Estimates for ideal, clean interfaces

Compound  Theory  Remark  Work of separation [J/m^2]
P63/mmc Co(10-11) on I41md NbP(101)  estimated r²SCAN+rVV10  -  3.8
orthorhombic PtGe(001) on a matlockite-type CaHBr(001) substrate  estimated r²SCAN+rVV10  this method failed a lab check: work of separation  0.2
monoclinic CuAl(001) on a tetragonal AgGaS₂(101) substrate  estimated r²SCAN+rVV10  this method failed a lab check: work of separation  1.5
MnP-type NiGe(210) covered by Na(110)  estimated r²SCAN+rVV10  this method has passed no lab check, and failed one on pairs that react  1.5
CrB-type TaB(010) on a pyrochlore Bi₂Ru₂O₇(100) substrate  estimated r²SCAN+rVV10  -  4.8
tetragonal PaAs₂(001) on a cubic LaTe(100) substrate  estimated r²SCAN+rVV10  -  1.1
layered hexagonal MgMoN₂(0001) on a hexagonal WSe₂(0001) substrate  estimated r²SCAN+rVV10  -  1
rutile-type MgF₂(101) covered by Ag(001)  estimated r²SCAN+rVV10  this method failed a lab check: a work of adhesion's change between two substrates  0.5
hexagonal YCu₅(112̄1) on a cubic LuMg(111) substrate  estimated r²SCAN+rVV10  -  2.8
hexagonal La(0001) on a FeB-type ZrGe(110) substrate  estimated r²SCAN+rVV10  -  2.3
L12 NbRh₃(110) on a rhombohedral NaN₃(112̄0) substrate  estimated r²SCAN+rVV10  this method failed a lab check: work of separation  0.9
MnP-type PtSi(011) covered by Ag(001)  estimated r²SCAN+rVV10  this method has passed no lab check, and failed one on pairs that react  2.2
trigonal Co₂AlSi₂(011̄1) on a cubic GaP(110) substrate  estimated r²SCAN+rVV10  this method failed a lab check: work of separation  1.5
matlockite-type PbBrF(001) on a cubic ZnTe(110) substrate  estimated r²SCAN+rVV10  -  0.3
cubic LaCd(100) on a hexagonal MoS₂(0001) substrate  estimated r²SCAN+rVV10  this method failed a lab check: work of separation  1.5
P6/mmm YGa2(11-20) on Pnma Pt2Ge3(100)  estimated r²SCAN+rVV10  -  2.7
Zn(0001) on PdSi(111) (MnP structure)  estimated r²SCAN+rVV10  this method has passed no lab check, and failed one on pairs that react  1.6
monoclinic ZrTe₃(001) on an orthorhombic NiFe₂O₄(100) [spinel (110)] substrate  estimated r²SCAN+rVV10  this method failed a lab check: work of separation  0.5
NaCl-type KH(110) on a cubic NaCl(110) substrate  estimated r²SCAN+rVV10  -  0.8
orthorhombic Sr₃As₄(010) on an orthorhombic LiC(101) substrate  estimated r²SCAN+rVV10  -  0.5
P-43m Cu3VS4(100) on Fm-3m PrN(100)  estimated r²SCAN+rVV10  -  1.3
hexagonal YSi₂(101̄1) on a trigonal Ni₂In₃(0001) substrate  estimated r²SCAN+rVV10  -  1.7
CuAu-I-type MnPt(001) on an orthorhombic TiGe₂(111) substrate  estimated r²SCAN+rVV10  -  3.1
Pnma Pd3B(110) on Fddd InOF(011)  estimated r²SCAN+rVV10  this method failed a lab check: work of separation  1.4
Pb(111) on Li2CO3(001) (zabuyelite structure)  estimated r²SCAN+rVV10  this method failed a lab check: a work of adhesion's change between two substrates  0.3
hexagonal Ru(0001) on a tetragonal InPS₄(100) substrate  estimated r²SCAN+rVV10  this method failed a lab check: work of separation  1.9
P21/c MoO2(100) on P6/mmm ZrB2(11-20)  estimated r²SCAN+rVV10  -  2.2
orthorhombic SrSi₆N₈(100) on a calcium ferrite-type SrIn₂O₄(001) substrate  estimated r²SCAN+rVV10  -  2
cubic YB₆(111) on a cubic SrHg(110) substrate  estimated r²SCAN+rVV10  -  1.2
orthorhombic IrSi(010) on a tetragonal CsN₃(100) substrate  estimated r²SCAN+rVV10  this method failed a lab check: work of separation  1
cubic BaMoO₃(110) on a tetragonal Tb₂O₂Te(103) substrate  estimated r²SCAN+rVV10  this method failed a lab check: work of separation  1.3
Fm-3m TiC(100) on Pm-3m CsPbF3(100)  estimated r²SCAN+rVV10  this method failed a lab check: work of separation  0.8